Values estimated by a neural network for known or invented materials (not simulated directly):

Calculations on CuAlHo2TeS5 (#14) with ML-HSE06 (remark: 4f levels left out) yield an estimated band gap of 1.6 eV. Calculations on Li4Ge2Pb3S11 (#12) with ML-HSE06 yield an estimated band gap of 2.1 eV. With ML-HSE06, we obtain for Ga2CoGeS5 (Cccm) an estimated band gap of 2.0 eV. With ML-HSE06, we obtain for Cs6MgCl8 (#225) an estimated band gap of 5.8 eV.